ML-r²SCAN gives orthorhombic Co-Pt compound Co3Pt (space group Imm2) a states at the Fermi level of 0.68 per eV per atom.
ML-r²SCAN gives Sc10Se3Sb3 (space group P-62m) a states at the Fermi level of 0.54 per eV per atom.
ML-r²SCAN+rVV10 gives Y8CTe3Se3 (space group R-3m) a states at the Fermi level of 0.42 per eV per atom.
ML-r²SCAN predicts that YZr22B3N8 (space group R-3) has a states at the Fermi level of 0.66 per eV per atom.
ML-r²SCAN gives rhombohedral Eu3TiO6 (europium titanium oxide) (space group R-3) a states at the Fermi level of 1.1 per eV per atom.
ML-r²SCAN gives rhombohedral Y-In-Cu-Zn compound YInCuZn (space group R3m) a states at the Fermi level of 0.36 per eV per atom.
ML-r²SCAN gives orthorhombic Ni-Ba compound Ni2Ba (space group Cmcm) a states at the Fermi level of 0.8 per eV per atom.
ML-r²SCAN gives trigonal CaIn3Ge4 (calcium indium germanide) (space group P3m1) a states at the Fermi level of 0.24 per eV per atom.
ML-r²SCAN+rVV10 gives monoclinic Bi6AsTe3S2 (space group C2/m) a states at the Fermi level of 0.35 per eV per atom.
ML-r²SCAN gives cubic Co2GeS4 (space group Fd-3m) a states at the Fermi level of 0.35 per eV per atom.
ML-r²SCAN predicts that CuAuSb2 (space group Amm2) has a states at the Fermi level of 0.34 per eV per atom.
ML-r²SCAN predicts that cubic Ta-Ir-Sn compound Ta6IrSn (space group Pm-3) has a states at the Fermi level of 0.9 per eV per atom.